# Neural-network predictions for known or invented materials (not calculations)

[ML-r2SCAN+rVV10 with HSE06 band edges] LiGaO2(100)/Ta(110) interface: Φ_Bn = 0.93 eV
[ML-r²SCAN] orthorhombic NaLiB12C2(100) surface in Imma, #74, from the bulk band edges: valence band maximum below the vacuum level = 4.82 eV
[ML-r²SCAN] orthorhombic Fe5CoB3 in Fmm2, #42: formation enthalpy = -0.22 eV atom⁻¹
[ML-HSE06] trigonal Zn18NiTe18 in P3m1, #156: formation enthalpy = -0.57 eV atom⁻¹
[ML-HSE06] orthorhombic Hf3Sb2S8 in Pbam, #55: predicted band gap E_g = 0.55 eV
[ML-r2SCAN with HSE06 band edges] rhombohedral KSbF6 in R-3, #148, interstitial F (F_i), at the chemical potential limit most favorable to the defect (remark: further charges may be stable): formation energy for E_F in the middle of the band gap = 1.71 eV
[ML-r2SCAN+U+rVV10] monoclinic KPb2CeBr8 in P2/m, #10: electron effective mass m* = 30 m_e
[ML-r²SCAN] trigonal SrCaPt2Zn2 in P-3m1, #164: modulus of elasticity in shear = 25.9 GPa